1. CaSb$_{2}$O$_{4}$ (P4$_{2}$/mbc), neutral vacancy on the calcium sublattice, Ca-rich: ML-DFT-r2SCAN defect formation energy 9.82 eV
2. neodymium copper sulfide Nd₄CuS₂ (I-43m), neutral S vacancy, S-rich chemical potentials: ML-DFT-r2SCAN defect formation energy 5.01 eV
3. MgCdS2 (P3m1), neutral Mg vacancy, Mg-rich: ML-DFT-r2SCAN defect formation energy 6.30 eV
4. Mo$_{3}$TaFe$_{22}$Sc$_{7}$C$_{33}$ (Cm), neutral vacancy on the carbon sublattice, C-rich: ML-DFT-r2SCAN defect formation energy -0.10 eV